These calculated values have been blurred a little, so none is exact

baddeleyite-type HfO$_{2}$, Ca at the Hf position paired with the O vacancy (CaHf–VO); approximate HSE; binding energy (positive if they attract) (Fermi level at mid-gap): 1.37 eV
corundum (Al$_{2}$O$_{3}$), Hf at the Al position paired with N at the O position (HfAl–NO); approximate HSE; binding energy (positive if they attract) (Hf_Al(0) + N_O(-1) → Hf_Al–N_O(-1)): 0.28 eV
baddeleyite (ZrO$_{2}$), C at the O position paired with Y at the Zr position (CO–YZr); approximate HSE (remark: C_O–Y_Zr(+5) may not be converged; C_O(+6) may not be converged); binding energy (positive if they attract) (C_O(+6) + Y_Zr(-1) → C_O–Y_Zr(+5)): 1.32 eV